Zr2Sc6Co7Ag14 (F222), (011) slab by ML-r2SCAN → surface energy σ 1.41 J m-2
Cs5V2Se6 (C2/m), (311) surface by ML-r2SCAN+rVV10 → surface energy σ 0.24 J m-2
KLiHfSe3 (Pc), (101) slab by ML-r2SCAN+rVV10 → surface energy σ 0.47 J m-2
CuNi2(PS4)2 (P21/c), (20-1) slab by ML-r2SCAN+U → surface energy σ 0.16 J m-2
GeSiS4 (P21), (100) slab by ML-r2SCAN+D4 → surface energy σ 0.13 J m-2
Bi3Zn2Ta3O14 (R-3m), (21-31) surface by ML-r2SCAN → surface energy σ 0.92 J m-2
Zr15Ti4Nb12Mo5 (P4mm), (110) slab by ML-r2SCAN → surface energy σ 1.91 J m-2
NbV2Sb2Mo3N (P3m1), (01-11) slab by ML-r2SCAN → surface energy σ 1.60 J m-2
Ca5Zr3F22 (P21212), (101) surface by ML-r2SCAN → surface energy σ 0.59 J m-2
ZnHfTeO6 (P-31c), (0001) surface by ML-r2SCAN → surface energy σ 0.60 J m-2
NiSe (P63/mmc), (0001) slab by ML-r2SCAN → surface energy σ 0.70 J m-2
Ag8AlSn2 (P-1), (1-13) surface by ML-r2SCAN → surface energy σ 0.71 J m-2
Li3La2Sb (R-3m), (10-11) surface by ML-r2SCAN+rVV10 → surface energy σ 0.76 J m-2
GaRe (Cccm), (001) slab by ML-r2SCAN → surface energy σ 1.65 J m-2
Fe3Cu7 (C2/m), (131) slab by ML-r2SCAN → surface energy σ 1.75 J m-2
CdScO2 (R-3m), (0001) slab by ML-r2SCAN → surface energy σ 0.63 J m-2